crystal, symmetry, system, method, remark, result
CdSe, F-43m, interstitial Pd, "an ML model of the study of a defect (r2SCAN, against HSE06's band edges)", further charges may be stable, "defect formation energy (DFE) with E_F at the center of the band gap, under defect-favoring growth conditions 1.4 eV"
KNbH2Cl8, "P-1, #2", -, ML-r2SCAN+rVV10, -, average electron effective mass 5 m_e